formula; symmetry; case; theory; remark; result
GeV4Se8(01-12) surface; R3m, no. 160; -; an ML model of the study of adsorption in HSE06+D4 (starting from r²SCAN's structures); -; HSE06+D4 adsorption energy of sulfur -0.19 eV
BaB2Se6; Cmce, no. 64; arsenic on the selenium site; ML-r²SCAN with HSE06 band edges; further charges may be stable; ε(-1/0) − Ev 1.16 eV